Surrogate-model predictions

estimated hybrid DFT (HSE06) run on β-Si3N4 (P63/m), Hf on Si's site next to Se on N's site (remark: shallow levels aren't counted) finished: transition level ε(-1/-2) measured down from the CBM = 0.34 eV
ML-predicted hybrid DFT (HSE06) run on HfSiO4 (I41/amd), In–Zr complex (In_{Hf}–Zr_{Hf}) finished: pair binding energy (Fermi level in the middle of the gap, positive if bound) = -0.01 eV
ML-estimated hybrid DFT (HSE06) run on ferroelectric orthorhombic HfO2, Y–Co complex (Y_{Hf}–Co_{i}) finished: pair binding energy ((Y_{Hf}–Co_{i}) (q = -3) from Y_{Hf} (q = -1) + Co_{i} (q = -2), positive if bound) = 0.09 eV
estimated hybrid DFT (HSE06) run on zinc-blende GaAs (F-43m), Ca on Ga's site next to In on Ga's site finished: pair binding energy (neutral pair from neutral constituents, positive if bound) = -0.05 eV
ML-estimated hybrid DFT (HSE06) run on diamond-cubic Ge (Fd-3m), Cl on Ge's site next to interstitial Li (remark: shallow levels aren't counted) finished: transition level ε(+2/+1) measured from the VBM = 0.27 eV
ML-predicted hybrid DFT (HSE06) run on diamond (C), B–Be complex (B_{C}–Be_{i}) (remark: shallow levels aren't counted) finished: transition level ε(0/-1) measured from the VBM = 4.83 eV
ML-predicted DFT (r2SCAN) run on gallium antimonide GaSb (F-43m), Ca hopping between interstitial positions, zinc-blende, doubly positive finished: migration barrier = 1.27 eV
ML-DFT (r2SCAN) run on TiN (Fm-3m), Ba migration by the vacancy mechanism, rock-salt, on Ti's site, paired with a vacancy of Ti finished: migration barrier = 4.19 eV
ML-hybrid DFT (HSE06) run on bixbyite In2O3, Ti–Cl complex (Ti_{In}–Cl_{i}) finished: pair binding energy (neutral pair from neutral constituents, positive if bound) = -0.06 eV
estimated hybrid DFT (HSE06) run on β-Ga2O3, Fe–Si complex (Fe_{Ga}–Si_{Ga}) (remark: shallow levels aren't counted) finished: transition level ε(+1/0) measured from the VBM = 3.34 eV
surrogate hybrid DFT (HSE06) run on AlN (P63mc), Mg migration by the interstitial mechanism, wurtzite, charge 0 finished: migration barrier = 1.24 eV
ML-hybrid DFT (HSE06) run on diamond cubic Si (Fd-3m), interstitial F next to interstitial Na finished: pair binding energy ((F_{i}–Na_{i}) (q = +2) from F_{i} (q = +1) + Na_{i} (q = +1), positive if bound) = -0.15 eV
ML-hybrid DFT (HSE06) run on Si2N2O (Cmc21), F on N's site next to S on N's site (remark: shallow levels aren't counted) finished: transition level ε(+3/+1) measured from the VBM = 2.08 eV
ML-hybrid DFT (HSE06) run on alpha-SnO, Sr–Zr complex (Sr_{Sn}–Zr_{Sn}) finished: pair binding energy ((Sr_{Sn}–Zr_{Sn}) (q = 0) from Sr_{Sn} (q = 0) + Zr_{Sn} (q = 0), positive if bound) = -0.01 eV
estimated hybrid DFT (HSE06) run on α-quartz SiO2 (P3221), Se on O's site next to interstitial O (remark: shallow levels aren't counted) finished: transition level ε(+2/+1) measured from the VBM = 0.84 eV
ML-predicted hybrid DFT (HSE06) run on 2H-WS2, La–Fe complex (La_{W}–Fe_{i}) (remark: shallow levels aren't counted) finished: transition level ε(+1/0) measured from the VBM = 0.3 eV
ML-predicted hybrid DFT (HSE06) run on zinc-blende ZnS (F-43m), C on S's site next to Ca on Zn's site (remark: shallow levels aren't counted) finished: transition level ε(-1/-2) measured from the VBM = 1.9 eV
ML-estimated hybrid DFT (HSE06) run on rutile TiO2 (P42/mnm), Ge–Cr complex (Ge_{Ti}–Cr_{i}) finished: pair binding energy ((Ge_{Ti}–Cr_{i}) (q = +3) from Ge_{Ti} (q = 0) + Cr_{i} (q = +3), positive if bound) = 0.18 eV
ML-hybrid DFT (HSE06) run on zinc-blende CdTe (F-43m), Ag–Na complex (Ag_{Cd}–Na_{Cd}) (remark: shallow levels aren't counted) finished: transition level ε(0/-1) measured down from the CBM = 1.42 eV
ML-hybrid DFT (HSE06) run on alpha-Al2O3 (R-3c), Cl on O's site next to O on Al's site (remark: shallow levels aren't counted) finished: transition level ε(-3/-4) measured from the VBM = 7.34 eV
ML-hybrid DFT (HSE06) run on hexagonal GaN, As–Y complex (As_{Ga}–Y_{Ga}) (remark: shallow levels aren't counted) finished: transition level ε(+2/0) measured down from the CBM = 0.76 eV
surrogate hybrid DFT (HSE06) run on magnesium oxide MgO (Fm-3m), F–Cl complex (F_{O}–Cl_{i}) (remark: shallow levels aren't counted) finished: transition level ε(+2/+1) measured from the VBM = 2.53 eV
ML-hybrid DFT (HSE06) run on 4H-SiC, K–P complex (K_{C}–P_{C}) (remark: shallow levels aren't counted) finished: transition level ε(-1/-2) measured from the VBM = 2.18 eV
ML-hybrid DFT (HSE06) run on CuAu-I ordered InGaAs2 (P-4m2), Ba on In's site next to Li on Ga's site, an ordered alloy (remark: shallow levels aren't counted) finished: transition level ε(0/-1) measured down from the CBM = 0.46 eV
estimated hybrid DFT (HSE06) run on hexagonal La2O3 (P-3m1), C–Mn complex (C_{O}–Mn_{i}) (remark: shallow levels aren't counted) finished: transition level ε(-1/-2) measured from the VBM = 4.32 eV
estimated hybrid DFT (HSE06) run on m-ZrO2, Ca–Mn complex (Ca_{Zr}–Mn_{Zr}) finished: pair binding energy ((Ca_{Zr}–Mn_{Zr}) (q = -1) from Ca_{Zr} (q = -2) + Mn_{Zr} (q = +1), positive if bound) = 0.74 eV
estimated hybrid DFT (HSE06) run on lanthanum aluminum oxide LaAlO3 (R-3c), N hopping between interstitial positions, rhombohedral, singly negative finished: migration barrier = 1.47 eV
estimated hybrid DFT (HSE06) run on HfZrO4 (Pc), Ta on Hf's site next to interstitial Cu, an ordered alloy finished: pair binding energy ((Ta_{Hf}–Cu_{i}) (q = -1) from Ta_{Hf} (q = 0) + Cu_{i} (q = -1), positive if bound) = 0.62 eV
ML-estimated DFT (r2SCAN) run on YOF (R-3m), v_{Y}-mediated La_{Y} diffusion, rhombohedral, triply negative finished: migration barrier = 3.14 eV
ML-DFT (r2SCAN) run on yttrium fluoride YF3 (Pnma), Ge hopping between interstitial positions, orthorhombic, net charge 0 finished: migration barrier = 0.73 eV
ML-predicted hybrid DFT (HSE06) run on wurtzite ZnO, S–Sb complex (S_{O}–Sb_{Zn}) (remark: shallow levels aren't counted) finished: transition level ε(+2/+1) measured from the VBM = 1.6 eV
ML-predicted hybrid DFT (HSE06) run on rutile GeO2 (P42/mnm), O on Ge's site next to interstitial Li finished: pair binding energy ((O_{Ge}–Li_{i}) (q = +1) from O_{Ge} (q = 0) + Li_{i} (q = +1), positive if bound) = 0.99 eV